ML-r2SCAN+rVV10 gives monoclinic molybdenum dioxide (010) with a cubic LaZn (111) overlayer (remark: this method failed a lab check) a work of separation of 2.70 J/m². ML-r2SCAN+rVV10 gives half-Heusler DyNiSb (100) with an orthorhombic LaRh (001) overlayer (remark: this method failed a lab check) a work of separation of 2.24 J/m². ML-r2SCAN+rVV10 predicts that Im-3m W(110) on P-3m1 CaMg2Sb2(0001) (remark: this method failed a lab check) has a work of separation of 1.93 J/m². ML-r2SCAN+rVV10 predicts that rhombohedral copper scandium oxide (01-12) with a hexagonal indium nitride (11-20) overlayer (remark: this method failed a lab check) has a work of separation of 1.32 J/m². ML-r2SCAN+rVV10 gives tetragonal barium titanate (110) with a monoclinic niobium diantimonide (001) overlayer (remark: this method failed a lab check) a work of separation of 1.69 J/m². ML-r2SCAN+rVV10 gives rhombohedral KPrO2 (0001) with an orthorhombic bismuth niobate (100) overlayer (remark: this method failed a lab check) a work of separation of 0.67 J/m². ML-r2SCAN+rVV10 gives tetragonal lanthanum oxychloride (001) with a tetragonal CoGa3 (001) overlayer (remark: this method failed a lab check) a work of separation of 0.46 J/m². ML-r2SCAN+rVV10 predicts that wurtzite-derived Mg2PN3 (100) with a silicon carbide (110) [F-43m] overlayer, fit 2 (remark: this method failed a lab check) has a work of separation of 1.86 J/m². ML-r2SCAN+rVV10 predicts that rhombohedral sodium yttrium sulfide (0001) with a face-centered cubic aluminum (110) overlayer (remark: this method failed a lab check) has a work of separation of 0.44 J/m². ML-r2SCAN+rVV10 predicts that cubic gallium nitride (110) with a triclinic HZO (001) [baddeleyite (001)] overlayer (remark: this method failed a lab check) has a work of separation of 2.43 J/m². ML-r2SCAN+rVV10 predicts that cubic gallium nitride (110) with a tetragonal V3B2 (100) overlayer (remark: this method failed a lab check) has a work of separation of 3.59 J/m². ML-r2SCAN+rVV10 gives cubic YAG (110) with an orthorhombic BaPdS2 (010) overlayer (remark: this method failed a lab check) a work of separation of 1.27 J/m². ML-r2SCAN+rVV10 predicts that body-centered cubic tungsten (100) with a hexagonal chromium aluminum carbide (0001) overlayer (remark: this method failed a lab check) has a work of separation of 5.43 J/m². ML-r2SCAN+rVV10 gives Fm-3m ThP(100) on Ibam Ba2ZnBi2(110) (remark: this method failed a lab check) a work of separation of 0.68 J/m². ML-r2SCAN+rVV10 gives trigonal magnesium bromide (0001) with a tetragonal dicobalt boride (101) overlayer (remark: this method failed a lab check) a work of separation of 0.38 J/m². ML-r2SCAN+rVV10 predicts that hexagonal tungsten disulfide (0001) with a C-type lutetium pyrosilicate (110) overlayer (remark: this method failed a lab check) has a work of separation of 0.37 J/m².